{"compound": "Mg2GeO4", "space_group": "Fd-3m", "system": "N on O's site", "method": "ML-HSE06", "remark": "further charges may be stable", "acceptor ionization energy (0/-1) [eV]": 3.1}
{"compound": "Y2GeO4", "space_group": "Fddd", "system": "interstitial O", "method": "ML-HSE06", "remark": "further charges may be stable", "acceptor ionization energy (0/-1) [eV]": 1.2}
{"compound": "tetragonal BeSiAs2", "space_group": "P-4m2", "system": "Si-on-As antisite defect (Si_As)", "method": "ML-r2SCAN with HSE06 band edges", "remark": "further charges may be stable", "acceptor ionization energy (0/-1) [eV]": 0.2}
{"compound": "tetragonal Sr3CaSe4", "space_group": "P4/mmm", "system": "Ca monovacancy (V_Ca)", "method": "ML-r2SCAN with HSE06 band edges", "remark": "further charges may be stable", "acceptor ionization energy (0/-1) [eV]": 0.6}
{"compound": "tetragonal CaWO4 (calcium tungsten oxide)", "space_group": "I41/a", "system": "Nb dopant on a W site (Nb_W)", "method": "ML-DD-RSH-CAM", "remark": "further charges may be stable", "acceptor ionization energy (0/-1) [eV]": 2.5}
{"compound": "orthorhombic Mg3AlSb3", "space_group": "Pnma", "system": "N dopant on a Sb site (N_Sb)", "method": "ML-r2SCAN+rVV10 with HSE06 band edges", "remark": "further charges may be stable", "acceptor ionization energy (0/-1) [eV]": 0.7}
{"compound": "monoclinic Tl2Cd3Te4", "space_group": "C2/c", "system": "Tl monovacancy (V_Tl)", "method": "ML-DD-RSH-CAM", "remark": "further charges may be stable", "acceptor ionization energy (0/-1) [eV]": 0.0}
{"compound": "tetragonal ZnBeGe2N4", "space_group": "I-4", "system": "C dopant on a N site (C_N)", "method": "ML-DD-RSH-CAM", "remark": "further charges may be stable", "acceptor ionization energy (0/-1) [eV]": 1.9}
{"compound": "hexagonal LiAgV2Te3", "space_group": "P63mc", "system": "F dopant on a Te site (F_Te)", "method": "ML-HSE06", "remark": "further charges may be stable", "acceptor ionization energy (0/-1) [eV]": 1.0}
{"compound": "orthorhombic Sr7GeN6", "space_group": "Pbcn", "system": "Li dopant on a Sr site (Li_Sr)", "method": "ML-HSE06", "remark": "further charges may be stable", "acceptor ionization energy (0/-1) [eV]": 0.5}
{"compound": "monoclinic TeS2O8", "space_group": "C2/c", "system": "O monovacancy (V_O)", "method": "ML-HSE06", "remark": "further charges may be stable", "acceptor ionization energy (0/-1) [eV]": 3.4}
{"compound": "PbFCl-type neodymium oxychloride", "system": "interstitial O (O_i)", "method": "ML-HSE06", "remark": "further charges may be stable; 4f levels left out", "acceptor ionization energy (0/-1) [eV]": 3.3}
{"compound": "tetragonal Al16C8TeS7", "space_group": "I-4", "system": "S monovacancy (V_S)", "method": "ML-HSE06", "remark": "further charges may be stable", "acceptor ionization energy (0/-1) [eV]": 2.2}
{"compound": "monoclinic C12H12N4", "space_group": "P21/c", "system": "C-on-N antisite defect (C_N)", "method": "ML-r2SCAN+rVV10 with HSE06 band edges", "remark": "further charges may be stable", "acceptor ionization energy (0/-1) [eV]": 2.4}
{"compound": "rhombohedral Cu3TaTeS3", "space_group": "R3m", "system": "S-on-Ta antisite defect (S_Ta)", "method": "ML-DD-RSH-CAM", "remark": "further charges may be stable", "acceptor ionization energy (0/-1) [eV]": 1.3}
{"compound": "rhombohedral Li7TaO6", "space_group": "R3", "system": "Ti dopant on a Ta site (Ti_Ta)", "method": "ML-HSE06", "remark": "further charges may be stable", "acceptor ionization energy (0/-1) [eV]": 1.3}